# Properties predicted by machine learning for real and hypothetical materials

1. YSbSe3 (P21/m, no. 11), Ge_Sb, in the growth environment that most promotes this defect: ML-r2SCAN+rVV10 with HSE06 band edges (remark: further charges may be stable) formation energy with the Fermi level at midgap 0.14 eV
2. Ga2TeS2 (I41md), Te on S's site, in the growth that favours it most: ML-r2SCAN+rVV10 with HSE06 band edges (remark: further charges may be stable) formation energy with the Fermi level at midgap 0.23 eV
3. ScSbTe3 (Pnma), Mg on Sc's site, in the growth that favours it most: ML-r2SCAN+rVV10 with HSE06 band edges (remark: further charges may be stable) formation energy with the Fermi level at midgap 0.13 eV
4. Ga3AlN4 (Pm), Mg on Ga's site, in the growth that favours it most: ML-r2SCAN with HSE06 band edges (remark: further charges may be stable) formation energy with the Fermi level at midgap 0.65 eV